Machine-learning estimates, not calculations

Q: What does surrogate r²SCAN+rVV10 give for a tetragonal Ni3P (101)/hexagonal ZrB2 (10-11) stack?
A: The work of separation (WoS) is 3.85 J/m^2.

Task: estimate the surrogate r²SCAN+rVV10 result for P4/mmm MnAl(001) on I4/mcm Ta2B(001).
Answer: work of separation (WoS) 4.76 J/m^2

Q: What does surrogate r²SCAN+rVV10 give for a tetragonal Ba2CaWO6 (110)/orthorhombic KNbO3 (100) stack?
A: The work of separation (WoS) is 0.94 J/m^2.

Task: estimate the surrogate r²SCAN+rVV10 result for a cubic Ir (110)/orthorhombic Bi2S3 (100) stack (remark: this method failed a lab check: work of separation).
Answer: work of separation (WoS) 2.42 J/m^2